Machine-learning estimates, not calculations

## P4/mmm MnAl(201) on P42/mnm SnO2(110)
estimated r²SCAN+rVV10 results
remark: this method failed a lab check: work of separation
work of separation: 2.22 J/m²